# Neural-network predictions (not simulated directly)

ML-DFT (r2SCAN) run on LuTi3Ga5As2O5 [P4/mmm, No. 123] finished: plasma frequency = 3.71 eV
ML-DFT (r2SCAN) run on LaRh3 in contact with AlGaAs2(110) finished: interface energy = -0.32 J/m²